# Predictions of a model fitted to DFT for materials that may not exist (not simulated directly)

monoclinic Ni₅Ge₃(100)/fluorite-type DyH₂(111); ML-r2SCAN+rVV10 (remark: this method failed a lab check); work per unit area to separate the interface into two free surfaces 2.62 J/m2
amorphous Fe52Co38B10; ML-r2SCAN meta-GGA (remark: a learned potential made the glass); density (d) 7.94 g/cc
trigonal SrZn₂As₂(0001)/orthorhombic Al₂TiO₅(010) heterostructure; ML-r2SCAN+rVV10 with HSE06 band edges; VBM of SrZn₂As₂ relative to Al₂TiO₅ 4.15 eV
La₅Ge₃N (P6₃/mcm), neutral N-site vacancy, N-rich; ML-r2SCAN+rVV10; E_f 3.03 eV
MnPd3Au4 (I4/mmm); ML-r2SCAN meta-GGA; ħω_p 5.38 eV
Y2TiSi2 (P4/mbm); ML-DFT (PBEsol); G 66 GPa
ML α-In₂Se₃ (tetrahedral In down) on a RuO₂(110) electrode; ML-r2SCAN+rVV10; unrelaxed work of adhesion 0.40 J/m2
CsBe₂I₅ (P31m); ML-r2SCAN meta-GGA; hole effective mass mp* 2.31 m₀
Ti15.5Mg14.7Y9.6O60.2 glass; ML-r2SCAN meta-GGA (remark: a learned potential made the glass); formation energy -3.13 eV atom⁻¹
Pd(001)/C54-type TiSi₂(010); ML-r2SCAN+rVV10 (remark: this method failed a lab check); reversible work per unit area to separate the interface into two free surfaces 4.50 J/m2
Zr₃Sc₄Fe₄N₃F₄ (Fmmm); ML-r2SCAN meta-GGA; ħω_p 2.21 eV
Rh(001) on SrF2(110) (fluorite structure); ML-r2SCAN+rVV10 with HSE06 band edges; electron Schottky barrier 4.15 eV
Ti₆AlGe (P6̄m2); ML-r2SCAN+rVV10; G 44.4 GPa
RhCo₈Se₈ (Fm3̄m); ML-r2SCAN meta-GGA; predicted electronic band gap 0.00 eV
K₂Ag₃AuTe₃ (C2/m); ML-r2SCAN+rVV10; hole effective mass mp* 0.43 m₀
tetragonal PaAs₂(001)/tetragonal LaOCl(001); ML-r2SCAN+rVV10 (remark: this method failed a lab check); work per unit area to separate the interface into two free surfaces 0.42 J/m2
Sr3Tm4Ga6Mo6O33 (Pc); ML-r2SCAN meta-GGA; optical dielectric constant calculated with r2SCAN 5.40
C7H5TiO5 (P-1); ML-r2SCAN+rVV10; average electron effective mass 7.9 m₀
Ca₂Cu₃Zn₈Al₆ (P1̄); ML-r2SCAN meta-GGA; predicted electronic band gap 0.00 eV
Cd₂SiO₃ (Pmmn); ML-r2SCAN+U+rVV10; bulk modulus B0 74 GPa
KZr₁₈Be₃N₇ (C2/m); ML-r2SCAN meta-GGA; formation energy -0.98 eV atom⁻¹
As₅₈Ta₃₇Te₅ glass; ML-r2SCAN+rVV10 (remark: a learned potential made the glass); formation energy -0.34 eV atom⁻¹
NiCuGa₄ (P4/mmm); ML-r2SCAN meta-GGA; predicted electronic band gap 0.00 eV
Tl₆MnF₁₂ (R3̄), (101̄1) slab; ML-r2SCAN meta-GGA; γ_surf 0.16 J/m2